Task: estimate the ML-r²SCAN+rVV10 with HSE06 band edges result for Zn(10-10)/Sb2Te3 monolayer (remark: this method failed a lab check).
Answer: Schottky barrier Φn -0.15 eV

Task: estimate the ML-r²SCAN+rVV10 result for the Sn–Te antisite pair in SnTe2 in P42/nmc (charge: 0).
Answer: total energy change on exchanging the positions of two nearby atoms 1.58 eV

Q: What does ML-r²SCAN+rVV10 give for Sc2CaTe4 in Cc (temperature: 300)?
A: The direction-averaged phonon thermal conductivity of the isotopically pure crystal at room temperature from the Boltzmann transport equation with r2SCAN is 1.49 W/(m·K).

Q: What does ML-HSE06 + SOC give for In0.4375Ga0.5625As/Zn0.5625Mg0.4375S0.75Te0.25 on GaAs(001) (remark: this method failed a lab check)?
A: The valence band offset (In0.4375Ga0.5625As relative to Zn0.5625Mg0.4375S0.75Te0.25) is 1.07 eV.

Task: estimate the ML-DFT (r2SCAN) result for the (100) surface of Lu4ZnON4 in Imm2.
Answer: ionisation energy 3.59 eV

Task: estimate the ML-r²SCAN and r²SCAN+rVV10 result for Tl2MnZr2S6 in C2/m.
Answer: ε(0) 30.8

Q: What does ML-DFT (r2SCAN) give for PbCuMn3MgNa2 in Cmcm?
A: The predicted energy band gap is 0.00 eV.

Q: What does ML-r²SCAN with HSE06 band edges give for P at the Si position in CdSiAs2 in I-42d (in the growth that favours it most) (remark: further charges may be stable)?
A: The midgap formation energy is 0.95 eV.

Task: estimate the ML-RPBE result for the (111) surface of AgTePd5Se7 in F-43m.
Answer: RPBE adsorption energy of H -0.01 eV

Task: estimate the ML-r²SCAN+rVV10 result for non-crystalline Hf0.56P0.27Ga0.17O2.05 (remark: a learned potential made the glass).
Answer: density 6.48 g/cm3

Task: estimate the ML-r²SCAN+rVV10 result for non-crystalline Ga0.62Nb0.23Zr0.15O1.8 (remark: a learned potential made the glass).
Answer: density 5.02 g/cm3

Q: What does ML-DFT (r2SCAN) give for non-crystalline B0.5C0.29Hf0.15Zr0.06 (remark: a learned potential made the glass)?
A: The density is 7.49 g/cm3.